These calculated values have been blurred a little, so none is exact

La at a site normally held by Zr and Sc on the Hf sublattice side by side in HfZrO4 (space group Pc) (an ordered alloy) was studied in approximate HSE06 (remark: the host may rearrange around La_Zr–Sc_Hf(+1)), where its +1/0 thermodynamic level (from VBM) equals 0.7 eV.
The 1NN complex of interstitial Cu with C on the O sublattice in monoclinic HfO2 was studied in approximate HSE06 (remark: a level of C_O–Cu_i may be missing), where its E(0/-1) − E_VBM equals 2.49 eV.
The first-neighbour pair formed by S occupying one C site and O occupying one C site in 4H-SiC (space group P63mc) was studied in approximate HSE06, where its transition level for +1/0 relative to the VBM equals 2.67 eV.
Within approximate HSE06, the Be-on-B substitution with the Be_B substitutional defect as its nearest neighbour in bulk hexagonal BN is found to have a thermodynamic charge transition level (0/-1) from the valence band of 1.28 eV.
Within approximate HSE06, a Se_Si substitution next to a vacancy on the Si site in silicon is found to have a transition level above valence band (0/-1) of 1.55 eV.